Rough figures, taken from calculations and perturbed at random

Formula, Symmetry, Case, Functional, Remark, Result
HfSiO4, I41/amd, silicon atom occupying a hafnium site, approximate HSE06, -, transition level above valence band (0/-1) 4.85 eV
alpha-Al2O3, -, Ga_Al-Ti_Al pair, approximate HSE06, -, "+1/0 level, VBM-referenced 3.96 eV"
silicon, -, single Si vacancy immediately neighbouring a single As atom replacing Si, approximate HSE06, -, E(0/-1) − E_VBM 0.67 eV
α-quartz SiO2, -, complex of substitutional germanium on the silicon sublattice and interstitial copper, approximate HSE06, the host may rearrange around Ge_Si–Cu_i(-1), +1/-1 thermodynamic level (from VBM) 5.07 eV
monoclinic ZrO2, -, oxygen atom at an interstitial site beside interstitial hydrogen, approximate HSE06, -, +1/-1 level relative to the VBM 1.81 eV
zinc-blende InP, F-43m, nearest-neighbour configuration of a vacancy on the P sublattice and one Sn atom in place of a host In atom, approximate HSE06, at or just beyond a band edge in HSE06, transition level above valence band (0/-1) 1.39 eV
monoclinic HfO2, -, Ca_Hf-Si_Hf complex, approximate HSE06, the host may rearrange around Ca_Hf–Si_Hf(0), transition level for 0/-2 relative to the VBM 1.45 eV
zinc-blende GaAs, F-43m, complex of a B atom occupying a Ga site and S substituting for As, approximate HSE06, -, +1/0 charge-state transition energy above the VBM 1.28 eV
quartz-type GeO2, -, one Y atom in place of a host Ge atom adjacent to a single Y atom replacing Ge, approximate HSE06, Y_Ge–Y_Ge(-2) has rearranged away from the named sites, energy of the 0/-2 transition above the valence band top 3.17 eV
2H-WSe2, -, Cl on Se's site next to a vacancy of W, approximate HSE06, at or just beyond a band edge in HSE06, (+1/0) level measured from the valence band maximum -0.1 eV
cubic Sc2O3, Ia-3, vacancy on the O sublattice and a single Zr atom replacing Sc side by side, approximate HSE06, at or just beyond a band edge in HSE06, thermodynamic charge transition level (-2/-3) from the valence band 6.1 eV
tetragonal rutile SnO2, -, 1NN complex of N at a site normally held by O with the F-on-O substitution, approximate HSE06, F_O–N_O(+5) may not be converged; the host may rearrange around F_O–N_O(+5), +5/+1 ionization level above the VBM 0.67 eV
cubic In2O3, -, V_O defect as a nearest neighbour of the Hf_In substitutional defect, approximate HSE06, -, ε(+3/+2) above the valence band maximum 1.95 eV